Output of a DFT surrogate for possibly hypothetical materials

Compound	Symmetry	Case	Theory	Defect formation energy [eV]
LuYInSbO7	Imma	neutral In vacancy, In-rich	ML-r²SCAN	8.68
Sr2IrTaO6	I4/m	neutral O vacancy, O-rich	ML-r²SCAN	4.67
Nd4TaN5	C2/m	neutral N vacancy, N-rich	ML-r²SCAN	3.49
Ba6CeO8	Fm-3m	neutral O-site vacancy, at the O-rich extreme	ML-r2SCAN+rVV10	5.75
ZrW2N4	Pbcn	neutral N-site vacancy, at the N-rich extreme	ML-r²SCAN	3.17
Ca4Cr6O12Te	I-43m	neutral O vacancy, O-rich	ML-r²SCAN	5.23
Mg2Cu3Ge	P63/mmc	neutral Ge vacancy, Ge-rich	ML-r²SCAN	1.87
Mg7Sc5Ti6S24	P-3m1	neutral Sc vacancy, Sc-rich	ML-r2SCAN+rVV10	4.86